Estimates for ideal, clean interfaces

With surrogate r2SCAN+rVV10, we obtain for a TiAl$_3$(101)/NbRuSb(110) junction (remark: this method failed a lab check: work of separation) a work per unit area to separate the interface into two free surfaces of 2.95 J m-2.

With surrogate r2SCAN+rVV10, we obtain for Ca(111) on an IrO$_2$(101) substrate (remark: this method has passed no lab check, and failed one on pairs that react) a reversible work per unit area to separate the interface into two free surfaces of 3.94 J m-2.

Calculations on P-3m1 BaMg2P2(0001) on P63mc MgTe(10-10) with surrogate r2SCAN+rVV10 yield a work per unit area to separate the interface into two free surfaces of 0.91 J m-2.

With surrogate r2SCAN+rVV10, we obtain for a BaSrTi$_2$O$_6$(100) [perovskite (110)]/SnO$_2$(100) junction a work per unit area to separate the interface into two free surfaces of 1.81 J m-2.

With surrogate r2SCAN+rVV10, we obtain for F-43m ScAuSn(110) on I-42d AgInTe2(110) a work per unit area to separate the interface into two free surfaces of 1.62 J m-2.

With surrogate r2SCAN+rVV10, we obtain for Pa-3 CuS2(100) on F-43m CuI(100) (remark: this method failed a lab check: work of separation) a work per unit area to separate the interface into two free surfaces of 0.59 J m-2.

With surrogate r2SCAN+rVV10, we obtain for a Hf$_3$AlN(001)/Ba$_2$ZnAs$_2$(110) junction (remark: this method failed a lab check: work of separation) a work per unit area to separate the interface into two free surfaces of 1.26 J m-2.

With surrogate r2SCAN+rVV10, we obtain for a NiSb$_2$(101)/V$_6$Si$_5$(110) junction a work per unit area to separate the interface into two free surfaces of 2.09 J m-2.

Calculations on Cmc21 K2S3(110) on P63mc ZnS(10-10) [4H polytype] with surrogate r2SCAN+rVV10 yield a work per unit area to separate the interface into two free surfaces of 0.41 J m-2.

Calculations on a Ni$_3$Ge(100)/WN(10-10) junction with surrogate r2SCAN+rVV10 yield a work per unit area to separate the interface into two free surfaces of 3.46 J m-2.

Calculations on a NbGa$_3$(112)/HoHg(100) junction with surrogate r2SCAN+rVV10 yield a work per unit area to separate the interface into two free surfaces of 2.88 J m-2.

With surrogate r2SCAN+rVV10, we obtain for Zn(0001) on a corundum-structured In$_2$O$_3$(11−20) substrate (remark: this method failed a lab check: a work of adhesion's change between two substrates) a reversible work per unit area to separate the interface into two free surfaces of 0.93 J m-2.

Calculations on a HoHg(111)/NiSi$_2$(111) junction with surrogate r2SCAN+rVV10 yield a work per unit area to separate the interface into two free surfaces of 2.64 J m-2.

With surrogate r2SCAN+rVV10, we obtain for a W$_2$B(101)/MgAg(110) junction a work per unit area to separate the interface into two free surfaces of 2.99 J m-2.

Calculations on Fd-3m Pd13Te3(100) on Fm-3m ScAs(100) with surrogate r2SCAN+rVV10 yield a work per unit area to separate the interface into two free surfaces of 2.21 J m-2.

With surrogate r2SCAN+rVV10, we obtain for I4/mcm Nb5Si3(100) on Fd-3m LuIr2(100) a work per unit area to separate the interface into two free surfaces of 4.72 J m-2.

With surrogate r2SCAN+rVV10, we obtain for an AgAlTe$_2$(110)/Ba$_2$PbO$_4$(110) junction a work per unit area to separate the interface into two free surfaces of 1.19 J m-2.

Calculations on a PtIn$_2$(111)/AlAs(110) junction with surrogate r2SCAN+rVV10 (remark: this method failed a lab check: work of separation) yield a work per unit area to separate the interface into two free surfaces of 0.97 J m-2.

Calculations on Fddd Ag2SO4(001) on P63/m Si3N4(10-10) with surrogate r2SCAN+rVV10 yield a work per unit area to separate the interface into two free surfaces of 1.75 J m-2.

Calculations on a TaMoN(001)/K$_2$PdCl$_4$(001) junction with surrogate r2SCAN+rVV10 (remark: this method failed a lab check: work of separation) yield a work per unit area to separate the interface into two free surfaces of 0.92 J m-2.

With surrogate r2SCAN+rVV10, we obtain for Pm-3m SrHg(110) on Pnma GeSe(001) (remark: this method failed a lab check: work of separation) a work per unit area to separate the interface into two free surfaces of 1.2 J m-2.

Calculations on an Ir$_3$Si(101)/CoGe$_2$(110) junction with surrogate r2SCAN+rVV10 yield a work per unit area to separate the interface into two free surfaces of 3.87 J m-2.

With surrogate r2SCAN+rVV10, we obtain for a LaRu$_2$(111)/KO(111) junction (remark: this method failed a lab check: work of separation) a work per unit area to separate the interface into two free surfaces of 1.48 J m-2.

With surrogate r2SCAN+rVV10, we obtain for a Ba$_3$P$_2$O$_8$(0001)/WSe$_2$(0001) junction a work per unit area to separate the interface into two free surfaces of 0.34 J m-2.